Estimates from a network trained on simulations for materials that may not exist (not first-principles results)

Calculations on WZn3S6 (space group Fm-3m) with ML-r2SCANh yield an electronic permittivity of 10.5.
With ML-HSE06, we obtain for InSiVTe6 (space group P1) an electronic permittivity of 12.5.
With ML-r2SCAN+rVV10, we obtain for the (010) facet of GeO (germanous oxide) (space group Pmn21) (from the bulk band edges) an ionization energy of 5.10 eV.
With ML-r2SCAN, we obtain for W13Ta3Rb3O32 (space group P-6) a predicted band gap of 1.23 eV.
With ML-r2SCAN+rVV10, we obtain for amorphous Zn57Al26In17 oxide (remark: a learned potential made the glass) a density of 5.13 g/cm³.
With ML-r2SCAN+rVV10, we obtain for a cubic BaF2(110)/tetragonal CuGaS2(101) junction (remark: this method failed a lab check) a work of separation of 0.48 J/m².
With ML-r2SCAN, we obtain for Ga2Nd2SrO7 (space group Cmc21) a shear modulus of 74 GPa.
Calculations on Lu2Se3O12(01-12) surface (space group R-3c) with ML-r2SCAN yield a surface energy of 0.49 J/m2.
With ML-r2SCAN, we obtain for Co6Cd10Al20Hf3 (space group Pm) a shear modulus of 54 GPa.
Calculations on SrP6C5(111) surface (space group Pmmm) with ML-r2SCAN+rVV10 yield a work function of 4.16 eV.
Calculations on amorphous Si91Mg9 oxynitride with 7% N with ML-r2SCAN with HSE06's shift (remark: a learned potential made the glass; this method failed a lab check) yield a predicted Tauc gap of 6.58 eV.
Calculations on Au6Pd20Cu4Zr3Mg5Hf2 (space group Fmmm) with ML-r2SCAN yield a plasma frequency of 3.40 eV.
With ML-r2SCAN, we obtain for the interchange of one Co atom and one Sn atom in Sn7CoGe8 (space group P-1) (charge: 0) an energy to exchange two nearby atoms of 2.16 eV.
Calculations on BiTiCaTe (space group Immm) with ML-r2SCAN+rVV10 yield a predicted band gap of 0.00 eV.
With ML-HSE06, we obtain for C4H14N3O12S2Tb (space group P-1) (remark: 4f levels left out) a predicted band gap of 6.12 eV.
With ML-r2SCAN+rVV10, we obtain for amorphous germanium-tellurium-selenium-sulfur (36 at.% Ge, 30 at.% Te, 16 at.% Se and 18 at.% S) (remark: a learned potential made the glass) a Young's modulus of 21.5 GPa.
Calculations on Ru2Zr4N (space group Fd-3m) with ML-r2SCAN yield a predicted band gap of 0.00 eV.
With ML-r2SCAN+rVV10, we obtain for the (102) surface of Cu2MgGeTe4 (space group P212121) (from the bulk band edges) an ionization energy of 5.09 eV.
With ML-r2SCAN+rVV10, we obtain for 2L-AlTe (remark: this method failed a lab check) a work of separation of 0.215 J/m².
With ML-r2SCAN, we obtain for the (001) surface of Rh4GeGa3 (space group Pm) a surface energy of 1.55 J/m2.
With ML-r2SCAN, we obtain for As2AlSe2(100) surface (space group C2/m) an ionization energy of 5.15 eV.
Calculations on Cu26Ni4GeMo6Os (space group Amm2) with ML-r2SCAN yield a shear modulus of 72 GPa.
Calculations on Th5As4S (space group Immm) with ML-r2SCAN+rVV10 yield an energy of formation of -1.71 eV/atom.
Calculations on HgGeSe3(101) surface (space group C2221) (from the bulk band edges) with ML-HSE06 yield an ionization energy of 6.21 eV.